Estimated by a model fitted to DFT

Compound  Space group  Case  Theory  Result
hexagonal La2O3  -  O at an interstitial site next to Ta on the La sublattice  estimated HSE06  energy released by the reaction Ta_La(+2) + O_i(0) → Ta_La–O_i(+2) 0.22 eV
alpha-GaN  -  extra Fe atom between lattice sites paired with one O atom in an interstitial position at nearest-neighbour distance  ML-predicted HSE06  complex binding energy for total charge +2 1.09 eV
rutile SnO2  -  C replacing a Sn atom next to Ga replacing a Sn atom  ML-estimated HSE06  defect-pair binding energy for C_Sn(0) + Ga_Sn(0) → C_Sn–Ga_Sn(0) 0.9 eV
β-Ga2O3  -  one C atom in an interstitial position and the Ag_Ga substitutional defect on neighbouring sites  estimated HSE06  binding energy of the pair in charge state +1 1.71 eV
bulk 2H-WSe2  -  Ga_W-Be_i complex  estimated HSE06  pair binding energy at total charge -1 2.27 eV
hafnon, HfSiO4  -  substitutional Re on the Si site in the first coordination shell of one Ge atom in place of a host Si atom  surrogate HSE06  fixed-charge binding energy (q = +3) -0.07 eV
wurtzite ZnO  P63mc  interstitial Fe atom next to substitutional Se on the O site  ML-estimated HSE06  binding energy (attraction positive) for Se_O(0) + Fe_i(+1) → Se_O–Fe_i(+1) 0.13 eV
monoclinic HfO2  P21/c  C_i-H_i complex  ML-HSE06  binding energy of the pair in charge state +1 0.82 eV